Estimated by a model fitted to DFT

Within estimated HSE06, one Cu atom in an interstitial position adjacent to one As atom in place of a host Si atom in α-quartz SiO2 (P3221) is found to have an equilibrium binding energy at the valence band's top of -2.2 eV.
Within ML-estimated HSE06, the Ta_Zr-Cu_i complex in monoclinic ZrO2 is found to have a Fermi-level-dependent binding energy at the host's own trapped hole's level of -0.37 eV.